Predictions of a model fitted to DFT for possibly hypothetical materials (not first-principles results)

ML-RPBE run on Ga2LiPd7Sb6(10-10) surface (P-3m1, No. 164) finished: E_ads(S) from RPBE = -0.4 eV
ML-RPBE run on AlCuPd2(112) surface (I4/mmm, No. 139) finished: E_ads(C) from RPBE = 3.6 eV
ML-RPBE run on Ni3Pd2RhZn4(001) surface (Amm2, No. 38) finished: E_ads(H) from RPBE = -0.3 eV
an ML model of the study of adsorption in HSE06+D4 (starting from r²SCAN's structures) run on MnSnZr(101) surface (Pnma, No. 62) finished: HSE06-D4 adsorption energy of OH = -2.2 eV
ML-RPBE run on BSb3 (R-3m), (0001) surface finished: E_ads(H) from RPBE = 0.6 eV
ML-RPBE run on AcHfGe (P4/nmm), (001) surface finished: E_ads(O) from RPBE = -1.7 eV
an ML model of the study of adsorption in HSE06 (starting from r²SCAN's structures) run on TiAuGa (P63/mmc), (20-21) surface finished: HSE06 adsorption energy of NH3 = -1.0 eV
ML-r2SCAN meta-GGA run on Mg2AlTi9N12 (P2/m), (001) surface finished: H adsorption energy (r2SCAN) = -0.2 eV
ML-r2SCAN meta-GGA run on AlTiZr(110) surface (Cmcm, No. 63) finished: O adsorption energy (r2SCAN) = -3.0 eV
ML-RPBE run on Ge3La5P(11-20) surface (P6_3/mcm, No. 193) finished: E_ads(H) from RPBE = -0.5 eV
ML-RPBE run on tellurium(IV) oxide(111) surface (Pa-3, No. 205) finished: E_ads(N) from RPBE = 2.5 eV
an ML model of the study of adsorption in HSE06+D4 (starting from r²SCAN's structures) run on Cu4Fe(121) surface (I4/m, No. 87) finished: adsorption energy ΔE_N calculated with HSE06+D4 = 0.3 eV
an ML model of the study of adsorption in HSE06+D4 (starting from r²SCAN's structures) run on zirconium(IV) silicate(001) surface (I4_1/a, No. 88) finished: adsorption energy ΔE_H calculated with HSE06+D4 = 1.0 eV
an ML model of the study of adsorption in HSE06 (starting from r²SCAN's structures) run on Ca2La6Mg3O14Pd3Se6(010) surface (Pm, No. 6) finished: HSE06 adsorption energy of H = -0.9 eV
ML-r2SCAN meta-GGA run on Mn3Pt4Zn(111) surface (Pmmm, No. 47) finished: *CO adsorption energy ΔE from r2SCAN = -1.5 eV
an ML model of the study of adsorption in HSE06+D4 (starting from r²SCAN's structures) run on Al2Fe2Ga2Mn(01-15) surface (R-3m, No. 166) finished: adsorption energy ΔE_H calculated with HSE06+D4 = -0.6 eV
an ML model of the study of adsorption in HSE06+D4 (starting from r²SCAN+rVV10's structures) run on La2P4O13 (R32), (01-15) surface finished: adsorption energy ΔE_O calculated with HSE06+D4 = 2.7 eV
ML-RPBE run on BiBrCa2O12S3(001) surface (P2_1/m, No. 11) finished: CH3 adsorption energy using the revised PBE functional of Hammer, Hansen and Nørskov = 1.6 eV
ML-RPBE run on YZrRu (P-62m), (0001) surface finished: E_ads(N) from RPBE = -2.0 eV
ML-RPBE run on Zr4C3N (R-3m), (01-18) surface finished: E_ads(N) from RPBE = -0.2 eV
ML-r2SCAN meta-GGA run on InPdSe(0001) surface (P3m1, No. 156) finished: O adsorption energy (r2SCAN) = 1.6 eV
ML-RPBE run on C44H26 (P-1), (110) surface finished: CO adsorption energy using the revised PBE functional of Hammer, Hansen and Nørskov = -0.1 eV
ML-BEEF-vdW, on RPBE's structures run on C4In9O2(10-14) surface (P-3c1, No. 165) finished: energy of adsorption Ead of hydrogen at the BEEF-vdW level = -0.4 eV
ML-RPBE run on Cl2PSb(102) surface (I-42d, No. 122) finished: OH adsorption energy using the revised PBE functional of Hammer, Hansen and Nørskov = 0.5 eV